These calculated values have been blurred a little, so none is exact

Task: estimate the approximate HSE06 result for an yttrium–vacancy defect pair (Y_Zr–V_O) in m-O₂Zr.
Answer: binding energy (positive if they attract) (Y_Zr(-1) + v_O(0) → Y_Zr–v_O(-1)) 0.08 eV